{"compound": "AgLaBaTe2Se", "space_group": "Cmcm", "method": "ML-r2SCAN and r2SCAN+rVV10", "frequency of the highest polar LO mode [cm^-1]": 177}
{"compound": "AlYPr2O6", "space_group": "Cc", "system": "at 300 K", "method": "ML-r2SCAN", "heat-capacity-weighted phonon–phonon linewidth in per cent of frequency": 2.79}
{"compound": "BiRb3As2S8", "space_group": "P2_1", "method": "ML-r2SCAN+rVV10 and r2SCAN", "elastic constant C33 [GPa]": 32}
{"compound": "ScOI", "space_group": "I4/m", "method": "ML-r2SCAN", "energy offset between the first and second valence bands [eV]": 0.076}